According to ML-r²SCAN+rVV10, P-3m1 Ho2O2Se(0001) on P6/mmm TaB2(0001) has a shortest nearest-neighbour distance across the interface of 2.11 angstrom.
At the ML-r²SCAN+rVV10 level, BaMg2Sb2(10-11)/CsS(011) shows a shortest nearest-neighbour distance across the interface of 2.56 angstrom.